* Nb3Te4 on SiGe(110): ML-DFT (r2SCAN) specific interface energy γ_i 0.9 J m-2
* NiAl/CdSe(0001): ML-DFT (r2SCAN) specific interface energy γ_i 1.1 J m-2
* Be₄B/AlGaN₂(0001̄): ML-DFT (r2SCAN) specific interface energy γ_i -0.3 J m-2
* Hf₅Si₃/BeTe(001): ML-DFT (r2SCAN) specific interface energy γ_i 0.8 J m-2